Machine-learned estimates follow: all values approximate what the named method would give, and none is a calculation or measurement. Some random noise has been added.

Next is an overlayer of Rh(111) on MoN(10-11) (δ-MoN structure) with 3.1e14 C atoms per square centimetre at the buried interface (remark: this method has passed no lab check, and failed one on pairs that react), where ML-r2SCAN+rVV10 puts the work of adhesion (energy per area to part the interface into relaxed surfaces, leaving the impurity where the energy is lower) at 3.5 J/m².
For LaAlO3(10-10) (rhombohedral perovskite structure) coated with NiAl(110), with 6.4 O atoms per square nanometre at the boundary (remark: not checked against measurements), the interfacial work of separation (both surfaces relaxed, impurity retained by the one that binds it more strongly) at the ML-r2SCAN level of theory is 1.15 J/m².
The ML-r2SCAN+rVV10 prediction for the interfacial work of separation of a film of Cr(110) on Si2N2O(110) (sinoite structure) with 2.0e14 N atoms per square centimetre at the interface (remark: this method failed its lab check) is about 2.3 J/m².
Applied to a film of TiAl(101) on X1 oxyorthosilicate-type La2SiO5(-101) with 3/4 ML of F at the interface (remark: not checked against measurements), ML-r2SCAN gives the relaxed work of separation (impurity left on the energetically preferred surface) as 0.2 J/m².
For the work of separation after relaxation of an overlayer of Co(0001) on fluorite-type CaF2(111) with C at an areal density of 10.5 nm^-2 at the buried interface (remark: this method failed a lab check: a work of adhesion's change between two substrates), ML-r2SCAN+rVV10 yields 0.64 J/m².
Result for Ag(111) on Mo-ended Mo2B(001) (CuAl2 structure) with H at 5.4 atoms per nm² where the two meet (remark: not checked against measurements), ML-r2SCAN level, interfacial work of separation: 1.7 J/m2.
Checked the ML-r2SCAN relaxed separation energy per unit area for Sn(100) on tungsten carbide-type TaN(10-10) with B impurities at 7.9e14 cm⁻² where the two meet (remark: not checked against measurements) and got 1.1 J/m².
Q: What is the ML-r2SCAN+rVV10 work of separation (relaxed separated slabs minus the joined interface, per unit area, with the impurity on its preferred side) for TiN(001) deposited over F at a dose of 1.5e15 cm^-2 on molybdenum disilicide-type MoSi2(001) (remark: this method has passed no lab check, and failed one on pairs that react)? A: 1.4 J/m².
Density functional theory with ML-r2SCAN+rVV10 puts the separation energy per unit area (after relaxation, impurity kept on the side that minimizes the energy) for Cu3Au(111) on Co-ended CoSi(111) (FeSi structure) with 13.1 N atoms per square nanometre between them (remark: this method has passed no lab check, and failed one on pairs that react) at about 1.3 J/m².
